{"compound": "Y3Ti2Zn8Ni5(101)", "space_group": "P4/nmm", "method": "ML-r2SCAN meta-GGA", "E_vac − EF [eV]": 3.82}